At the ML-r2SCAN level, Ba5Hf2Zr3Ti5O25 (P-4, no. 81) shows a bulk modulus (K) of 144 GPa.
At the ML-r2SCAN level, Y2Ga2Se (R-3m, no. 166) shows a bulk modulus (K) of 78 GPa.
At the ML-r²SCAN+U level, Na7Y2O6 (P1, no. 1) shows a bulk modulus (K) of 51 GPa.
At the ML-r²SCAN+U level, ZnMnTi(SbO4)3 (Cc, no. 9) shows a bulk modulus (K) of 166 GPa.